Output of a DFT surrogate for possibly hypothetical materials:

* Sr2LuGeN (space group F222): ML-r2SCAN ρ·λ 499 ×10⁻¹⁶ Ω m²
* MnAu2 (space group C2/m): ML-r2SCAN highest plasma frequency ωp in any direction 6.02 eV
* Al2GaKBr8 (space group R-3): ML-r2SCAN+rVV10 energy separation to the next conduction band 0.47 eV
* Ag4Rb3Cl2F8 (space group Cm): ML-r2SCAN+rVV10 and r2SCAN maximum IR mode intensity 519 km/mol